GaSb covered by Ga0.9B0.1O1.5 was studied in ML-r2SCAN with hybrid band edges (remark: a learned potential made the glass; this method failed a lab check), where its electron barrier equals 0.3 eV.

4H-SiC covered by Nb0.9Tm0.1S1.75N0.44 was studied in ML-r2SCAN with hybrid band edges (remark: a learned potential made the glass; this method failed a lab check; 4f levels left out), where its electron barrier equals 0.1 eV.

amorphous Nb0.8Y0.2O2.3 on 4H-SiC was studied in ML-r2SCAN with hybrid band edges (remark: a learned potential made the glass; this method failed a lab check), where its electron barrier equals -0.2 eV.

Within ML-r2SCAN with hybrid band edges, 4H-SiC covered by Sn2La2O7 (remark: a learned potential made the glass; this method failed a lab check) is found to have an electron barrier of -0.9 eV.

Si3Ge covered by TaN0.24O2.14 was studied in ML-r2SCAN with hybrid band edges (remark: a learned potential made the glass; this method failed a lab check), where its electron barrier equals 0.7 eV.

Within ML-r2SCAN with hybrid band edges, SiGe covered by B2O3 (remark: a learned potential made the glass; this method failed a lab check) is found to have an electron barrier of 4.2 eV.

GaN covered by Hf0.6Pr0.4O1.31N0.33 was studied in ML-r2SCAN with hybrid band edges (remark: a learned potential made the glass; this method failed a lab check; 4f levels left out), where its electron barrier equals 1.4 eV.

GaN covered by BMg0.19O1.71 was studied in ML-r2SCAN with hybrid band edges (remark: a learned potential made the glass; this method failed a lab check), where its electron barrier equals 4.3 eV.

GaN covered by Ti0.7Si0.3O1.45N0.36 was studied in ML-r2SCAN with hybrid band edges (remark: a learned potential made the glass; this method failed a lab check), where its electron barrier equals 0.9 eV.

Within ML-r2SCAN with hybrid band edges, WSe2 monolayer covered by HfO2 (remark: a learned potential made the glass; this method failed a lab check) is found to have an electron barrier of 1.5 eV.

Within ML-r2SCAN with hybrid band edges, amorphous Hf0.7B0.3O1.59N0.18 on monolayer WS2 (remark: a learned potential made the glass; this method failed a lab check) is found to have an electron barrier of 1.8 eV.

WS2 monolayer covered by Ti0.6Mg0.4O1.6 was studied in ML-r2SCAN with hybrid band edges (remark: a learned potential made the glass; this method failed a lab check), where its electron barrier equals 1.1 eV.

Within ML-r2SCAN with hybrid band edges, AlGaAs2 covered by Si0.7Sc0.3O1.13N0.48 (remark: a learned potential made the glass; this method failed a lab check) is found to have an electron barrier of 1.9 eV.

4H-SiC covered by LuTaO4 was studied in ML-r2SCAN with hybrid band edges (remark: a learned potential made the glass; this method failed a lab check), where its electron barrier equals 0.4 eV.

WS2 monolayer covered by Hf0.7Sm0.3O1.85 was studied in ML-r2SCAN with hybrid band edges (remark: a learned potential made the glass; this method failed a lab check; 4f levels left out), where its electron barrier equals 2.5 eV.

Within ML-r2SCAN with hybrid band edges, WS2 monolayer covered by Sc0.9Ta0.1O1.37N0.15 (remark: a learned potential made the glass; this method failed a lab check) is found to have an electron barrier of 2.1 eV.